Surrogate-model predictions for known or invented materials (not calculations).

monoclinic SrCuO2 [P2_1/c, monoclinic] was studied in ML-DFT (r2SCAN), where its predicted band-gap energy equals 1.15 eV.